Learned estimates of DFT results for possibly hypothetical materials:

compound, symmetry, system, theory, remark, result
NbVO5, "Pnma, no. 62", -, ML-r²SCAN+D4, -, rigidity modulus 44 GPa
Sb (antimony), "R-3m, no. 166", Ru at infinite dilution, ML-r²SCAN+rVV10, -, enthalpy of dissolution of the solute from its elemental form 1.3 eV
YZn2MoO6, "Pc, no. 7", Y interstitial (Y_i), ML-HSE06 hybrid DFT, further charges may be stable, (+/0) defect level above the top of the valence band 1.8 eV
HfNi3Ga2, "C2/m, no. 12", -, "ML-r²SCAN, quasi-harmonic to first order", -, average linear CTE at room temperature (r2SCAN) 11 10⁻⁶/K
Ti5Si4Mo12C15, "Pnnm, no. 58", -, ML-r2SCAN meta-GGA, -, formation energy per atom -0.4 eV per atom
BaGe4O9, Pmmn, -, ML-r2SCAN meta-GGA, -, average linear thermal expansion coefficient at room temperature 6 10⁻⁶/K
Sc3CoC4 on top of β-Ga2O3 (100), -, -, ML-r2SCAN meta-GGA, -, interface energy -3.6 J/m2
Ba0.5Sr0.5Sn0.25Ti0.75O3/Ba0.5Pb0.5Hf0.75Ti0.25O3 heterojunction (substrate: KNbO3(001)), -, -, an ML model of a dielectric-dependent hybrid + spin-orbit coupling, this method failed a lab check, ΔE_c (Ba0.5Pb0.5Hf0.75Ti0.25O3 relative to Ba0.5Sr0.5Sn0.25Ti0.75O3) 0.7 eV
SiGe (65.625% Ge)/SiGe (18.75% Ge) heterojunction (substrate: Si0.5Ge0.5(001)), -, -, ML-HSE06 + spin-orbit coupling, this method failed a lab check, ΔE_c (Si0.8125Ge0.1875 relative to Si0.34375Ge0.65625) -0.4 eV
Si(TeO3)2, "P2_1/c, no. 14", Co substituting for Si (Co_Si), ML-HSE06 hybrid DFT, further charges may be stable, (0/-) defect level above the top of the valence band 1.2 eV
LaIr4Ge3P9, R3, (3-1-21) surface, ML-r²SCAN+rVV10, -, ionization energy 4.8 eV
Ba5Se4S, Immm, La on Ba's site, ML-HSE06 hybrid DFT, further charges may be stable, (+/0) defect level above the top of the valence band 2.8 eV